Machine-learning estimates, not calculations

cubic BN, Ca_B-Ga_N complex by estimated HSE06 -> complex binding energy, Ca_B(-1) + Ga_N(-2) → Ca_B–Ga_N(-3) -0.95 eV
θ-Al2O3, hafnium replacing an aluminum atom beside a boron atom occupying an aluminum site by ML-predicted HSE06 (remark: shallow levels aren't counted) -> thermodynamic 0/-1 level above the valence band 5.53 eV
polar orthorhombic HfO2, complex of a B_Hf substitution and zirconium replacing a hafnium atom by ML-HSE06 -> stabilization energy of the pair in B_Hf(-2) + Zr_Hf(0) → B_Hf–Zr_Hf(-2) 0.12 eV
hexagonal La2O3, C substituting for O and a single Li atom replacing La on neighbouring sites by estimated HSE06 (remark: shallow levels aren't counted) -> -3/-4 charge-state transition energy above the VBM 4.17 eV
2H-AlN, complex of niobium in place of one aluminum atom and a N_i interstitial by ML-estimated HSE06 (remark: shallow levels aren't counted) -> +2/+1 ionization level above the VBM 0.91 eV
monoclinic Ga2O3, Mo substituting for Ga next to S substituting for O by ML-predicted HSE06 (remark: shallow levels aren't counted) -> +6/+5 level relative to the VBM 0.48 eV
ZnTe, Zn-site Ti with an adjacent Zn vacancy in charge state 0, zinc-blende by ML-estimated r2SCAN -> kinetic barrier to long-range diffusion 1.4 eV
cubic Y2O3 (Ia-3), nearest-neighbour configuration of an extra Li atom between lattice sites and the Zr-on-Y substitution by surrogate HSE06 (remark: shallow levels aren't counted) -> transition level above valence band (0/-1) 5.62 eV